Learned estimates of DFT results for possibly hypothetical materials.

Task: estimate the ML-r2SCAN meta-GGA result for GaIn2Rh4Y (P4/mmm, no. 123).
Answer: ε2 at 5 eV excluding the intraband (Drude) term 9.2

Q: What does ML-r2SCAN meta-GGA give for Mg3Ir3Ga2B (P-62m)?
A: The atomic volume is 14.3 Å^3/atom.

Q: What does ML-r2SCAN meta-GGA give for Ce2NaSe6Tl3 (C2/m, no. 12)?
A: The r2SCAN band gap without spin-orbit coupling is 0.58 eV.

Task: estimate the ML-r2SCAN meta-GGA result for BiHf6Mg23 (C2/c, no. 15).
Answer: ε2 at 5 eV excluding the intraband (Drude) term 4.21